Provenance: each value below was estimated by a machine-learned model emulating the named method, and none was calculated or measured. Some random noise has been added.

For Re(0001) in contact with MoC(10-10) (tungsten carbide structure) across an interface containing 4.9e14 atoms/cm² of O (remark: this method has passed no lab check, and failed one on pairs that react), we find the ML-estimated r2SCAN+rVV10 work of separation after relaxation to be 2.89 J/m2.
For the Ag interstitial held at the Te4V complex in Ge (Fd-3m) (remark: all defects neutral), the binding energy of the added interstitial expected from ML-estimated HSE06 is 1.34 eV.
If ML-estimated r2SCAN is used for substitutional N at the Ge(001) face beneath a layer of Pt2Ga3 (remark: an idealized interface), the resulting interfacial segregation energy (energy at the preferred interface site, taking the semiconductor interior as zero) is -2.0 eV.
For reference, the ML-estimated r2SCAN work of separation (relaxed, with the impurity staying on whichever surface gives the lower energy) for Nb(110) in contact with PtCoO2(01-12) (delafossite structure) across an interface containing 5.8 atoms of N per square nanometre (remark: not checked against measurements) is 2.64 J/m2.
If you need the full dissociation energy (cost of separating the cluster into a vacancy and individual dopants, all neutral) for the Sn3SV complex in silicon, ML-estimated HSE06 gives about 5.1 eV.
